Machine-learning estimates, not calculations

Q: What does ML-r2SCAN+rVV10 give for a film of cubic CdS(110) on tetragonal HgCdTe2(100) [zincblende (110)]?
A: The work of separation is 0.3 J/m².

Task: estimate the ML-r2SCAN+rVV10 result for Ca(111)/SnO(001) (litharge structure) (remark: this method failed a lab check: a work of adhesion's change between two substrates).
Answer: work of separation 0.61 J/m²

Q: What does ML-r2SCAN+rVV10 give for a film of rhombohedral Ti2O3(01-12) on tetragonal InGaP2(100) [zincblende (110)] (remark: this method failed a lab check: work of separation)?
A: The work of separation is 0.77 J/m².

Q: What does ML-r2SCAN+rVV10 give for Fm-3m Ni(100) on Pnma Ru2Si(100)?
A: The work of separation is 4.44 J/m².

Q: What does ML-r2SCAN+rVV10 give for a film of cubic LaMg2(100) on hexagonal Re(10-11)?
A: The work of separation is 3.07 J/m².

Task: estimate the ML-r2SCAN+rVV10 result for Fm-3m ErSb(100) on F-43m BeS(100) (remark: this method failed a lab check: work of separation).
Answer: work of separation 0.93 J/m²

Task: estimate the ML-r2SCAN+rVV10 result for a film of hexagonal MoS2(0001) on ε-GaSe(0001).
Answer: work of separation 0.27 J/m²

Q: What does ML-r2SCAN+rVV10 give for P-3m1 TiTe2(0001) on R-3m PdCoO2(01-12)?
A: The work of separation is 0.58 J/m².

Q: What does ML-r2SCAN+rVV10 give for Ce(001) on LiGaO2(010) (β-NaFeO2 structure) (remark: this method failed a lab check: a work of adhesion's change between two substrates)?
A: The work of separation is 2.36 J/m².

Task: estimate the ML-r2SCAN+rVV10 result for P6/mmm CoSn(0001) on P63/mmc Sc2O2S(0001) (remark: this method failed a lab check: work of separation).
Answer: work of separation 0.94 J/m²

Task: estimate the ML-r2SCAN+rVV10 result for a film of L12 CuAu3(110) on cubic Si(100) (remark: this method failed a lab check: work of separation).
Answer: work of separation 2.87 J/m²

Q: What does ML-r2SCAN+rVV10 give for a film of tetragonal MoO2(100) on tetragonal Li2CN2(101) (remark: this method failed a lab check: work of separation)?
A: The work of separation is 0.6 J/m².

Task: estimate the ML-r2SCAN+rVV10 result for a film of CrB-type NiB(010) on orthorhombic Rh2S3(001) (remark: this method failed a lab check: work of separation).
Answer: work of separation 1.76 J/m²

Task: estimate the ML-r2SCAN+rVV10 result for a film of tetragonal SnO2(110) on orthorhombic Na2PtO2(001).
Answer: work of separation 1.13 J/m²

Q: What does ML-r2SCAN+rVV10 give for a film of SnSe(010) [Cmcm] on antifluorite K2Te(110)?
A: The work of separation is 0.39 J/m².

Task: estimate the ML-r2SCAN+rVV10 result for Pna21 BiInO3(010) on P-43n Ag3PO4(110).
Answer: work of separation 1.05 J/m²

Task: estimate the ML-r2SCAN+rVV10 result for R-3m RbLaSe2(10-14) on P4/nmm AgLaOS(001).
Answer: work of separation 1.03 J/m²

Task: estimate the ML-r2SCAN+rVV10 result for a film of cubic PtAl(100) on orthorhombic Hf3AlN(021).
Answer: work of separation 3.54 J/m²

Task: estimate the ML-r2SCAN+rVV10 result for a film of anti-ThCr2Si2-type La2BiO2(101) on delafossite PtCoO2(0001).
Answer: work of separation 3.27 J/m²

Q: What does ML-r2SCAN+rVV10 give for a film of AuCu3-type TmIn3(110) on cubic Mo3Ga(100)?
A: The work of separation is 3.04 J/m².

Q: What does ML-r2SCAN+rVV10 give for a film of hexagonal Re(10-10) on tetragonal ZnF2(110) (remark: this method failed a lab check: work of separation)?
A: The work of separation is 1.19 J/m².

Q: What does ML-r2SCAN+rVV10 give for Fm-3m LaS(100) on I4/mmm Sr4As2O(001) (remark: this method failed a lab check: work of separation)?
A: The work of separation is 0.63 J/m².

Task: estimate the ML-r2SCAN+rVV10 result for Tl(0001)/NbC(110) (rock salt structure) (remark: this method has passed no lab check, and failed one on pairs that react).
Answer: work of separation 1.81 J/m²

Task: estimate the ML-r2SCAN+rVV10 result for Pm-3m BaZrO3(100) on Fm-3m CaS(100).
Answer: work of separation 1.48 J/m²

Q: What does ML-r2SCAN+rVV10 give for a film of cubic ErSb(100) on hexagonal LaSeF(0001) (remark: this method failed a lab check: work of separation)?
A: The work of separation is 0.94 J/m².

Q: What does ML-r2SCAN+rVV10 give for P4/nmm LaCuOSe(101) on R-3m RbErS2(10-11)?
A: The work of separation is 0.84 J/m².

Task: estimate the ML-r2SCAN+rVV10 result for a film of bcc V(100) on D0a TaNi3(010).
Answer: work of separation 4.89 J/m²

Task: estimate the ML-r2SCAN+rVV10 result for Pm-3n V3Sb(111) on P-3m1 Ni2In3(0001).
Answer: work of separation 2.79 J/m²

Q: What does ML-r2SCAN+rVV10 give for a film of hexagonal C(0001) on fcc Ni(111)?
A: The work of separation is 0.67 J/m².

Task: estimate the ML-r2SCAN+rVV10 result for a film of orthorhombic Ba2ZnBi2(010) on cubic ScN(100).
Answer: work of separation 0.58 J/m²

Q: What does ML-r2SCAN+rVV10 give for a film of hexagonal Ru2B3(10-10) on trigonal SrMg2As2(10-11) (remark: this method failed a lab check: work of separation)?
A: The work of separation is 1.5 J/m².

Q: What does ML-r2SCAN+rVV10 give for a film of hexagonal MoN(11-20) on antifluorite Li2O(111) (remark: this method failed a lab check: work of separation)?
A: The work of separation is 1.47 J/m².